ML-r2SCAN+rVV10 gives BaGaAs (Cm, No. 8) a compression modulus of 44.3 GPa. ML-r²SCAN predicts that Li2PbBr3Cl3 (Fm-3m, No. 225) has a compression modulus of 18.0 GPa.